Estimated by a model fitted to DFT

{"compound": "BN", "space_group": "F-43m", "system": "Bi migration by the interstitial mechanism, zinc-blende, charge -1", "method": "surrogate r²SCAN", "migration barrier [eV]": 2.14}
{"compound": "monoclinic hafnium oxide", "system": "vacancy-assisted diffusion of substitutional B on Hf sites, q=-5", "method": "ML-predicted r²SCAN", "migration barrier [eV]": 2.15}
{"compound": "4H-silicon carbide", "system": "diffusion of interstitial As, q=+3", "method": "estimated r²SCAN", "migration barrier [eV]": 2.77}
{"compound": "cuprite cuprous oxide", "system": "diffusion of interstitial W, q=0", "method": "surrogate r²SCAN", "migration barrier [eV]": 1.3}